Within ML-DFT-r2SCAN, orthorhombic yttrium iridium germanide Y$_{2}$IrGe$_{6}$ (Cmce, no. 64) is found to have an unscreened plasma frequency of 3.4 eV.